Surrogate-model predictions

1. Fm-3m HfC(100) on Pm-3m ZrRh3(111): estimated r²SCAN+rVV10 work of separation per unit area 3.21 J/m2
2. TiAl(001) [P4/mmm]/V(110) [Im3̄m] junction: estimated r²SCAN+rVV10 work of separation per unit area 4.68 J/m2